Rough figures, taken from calculations and perturbed at random.

Approximate HSE06 puts the binding energy (Si_Al (q = +1) + V_Al (q = +1) -> (Si_Al–V_Al) (q = +2), positive if bound) for a pair made of a Si atom occupying an Al lattice site and an Al vacancy in theta-Al2O3 (#12) (remark: the host may rearrange around Si_Al–v_Al(+2); the host may rearrange around v_Al(+1)) at about -1.4 eV.
For substitutional C on Ge or Si sites at the Si0.5Ge0.5/Si(110) interface (sheet concentration of 1.19×10¹⁴ atoms/cm²) (remark: the alloy is an ordered stand-in), we find the approximate HSE06 shift in band alignment of Si0.5Ge0.5 with respect to silicon to be about 0.00 eV.
In the approximate HSE06 description of a pair made of a N self-interstitial and a N self-interstitial in w-AlN, the binding energy (N_i (q = -1) + N_i (q = 0) -> (N_i–N_i) (q = -1), positive if bound) is 0.83 eV.
System: Mg on Hf's site next to Ta on Hf's site in HfZrO4 (Pc, an ordered alloy); functional: approximate HSE06; binding energy (Mg_Hf (q = -2) + Ta_Hf (q = 0) -> (Mg_Hf–Ta_Hf) (q = -2), positive if bound): -0.23 eV.
With approximate r2SCAN+rVV10 with HSE06 band edges, the p-type Schottky barrier for the TaB(111)/Ge2As2Te5(0001) contact (remark: this method failed a lab check: a barrier's change between two metals on one substrate) is about 0.8 eV.
If approximate HSE06 is used for Si diffusing interstitially in wurtzite GaN (#186, q = +2) (remark: In r2SCAN a form with the displaced host atom further from the guest, or the host further rearranged, lies up to 0.3 eV below the lowest compact form), the resulting migration energy in the (0 0 1) plane is 1.4 eV.
